These calculated values have been blurred a little, so none is exact.

The approximate HSE06 data give the migration barrier (within the (0 0 1) plane) for C hopping between interstitial positions in La2O3 (#164, hexagonal, -2 charge state) as 2.7 eV.
Q: What is the approximate HSE06 migration barrier (within the (0 0 1) plane) for K migration by the interstitial mechanism in SiC (P63mc, 4H, charge +1) (remark: r2SCAN's barrier changed by -0.42 eV from the smaller supercell to the larger, so it may not be converged in the cell's size; At the highest saddle the closed shell isn't the lowest electronic state)? A: about 1.53 eV.
Method: approximate HSE06; property: migration barrier (in all three dimensions); structure: Sn hopping between interstitial positions in SiC (#216, 3C, +4 charge state); value: 5.04 eV.
Question: For Be migration by the interstitial mechanism in HfO2 (Pca21, polar orthorhombic, charge +2), what is the migration barrier (along [0 0 1]) in approximate HSE06? Answer: about 0.79 eV.
Applied to Sr migration by the vacancy mechanism in TiO2 (I41/amd, anatase, on Ti's site, paired with a vacancy of Ti, charge -6) (remark: The guest and the vacancy have formal charges of one sign, so they may repel, and be kept together only by the definition), approximate r2SCAN gives the migration barrier (along [1 0 0]) as 1.80 eV.
[approximate HSE06] The migration barrier (in all three dimensions) for the P–vacancy pair moving on the Te sublattice in ZnTe (#216, zinc-blende, -1 charge state) is about 2.35 eV.
Going by approximate HSE06, the migration barrier (in all three dimensions) for Ar hopping between interstitial positions in AlAs (#216, zinc-blende, neutral) should be 0.9 eV.
According to approximate HSE06, the migration barrier (in all three dimensions) for the C–vacancy pair moving on the N sublattice in BN (#216, zinc-blende, neutral) equals about 7.2 eV.
Based on approximate r2SCAN, the migration barrier (in all three dimensions) for Au migration by the interstitial mechanism in Cu2O (Pn-3m, cuprite, charge +1) (remark: The lowest form's or the saddle's largest moves, in the smaller cell and then in HSE06, add up to over 0.8 Å, so HSE06's value is less sure) is estimated at about 0.08 eV.
Density functional theory with approximate HSE06 puts the migration barrier (in all three dimensions) for P migration by the interstitial mechanism in Y3Al5O12 (Ia-3d, garnet, charge -1) (remark: In r2SCAN a form with the displaced host atom further from the guest, or the host further rearranged, lies up to 0.3 eV below the lowest compact form) at 0.61 eV.
In approximate HSE06, the migration barrier (in all three dimensions) associated with Ge hopping between interstitial positions in CaF2 (#225, fluorite-type, +2 charge state) (remark: r2SCAN's barrier changed by -0.34 eV from the smaller supercell to the larger, so it may not be converged in the cell's size) is about 2.3 eV.
Checked the approximate r2SCAN migration barrier (in all three dimensions) for Al migration by the interstitial mechanism in CaF2 (Fm-3m, fluorite-type, charge +1) and got about 0.9 eV.
For the F–vacancy pair moving on the O sublattice in TaLiO3 (#161, rhombohedral, +1 charge state), the approximate r2SCAN migration barrier (at least along [1 2 -1]) is 2.5 eV.
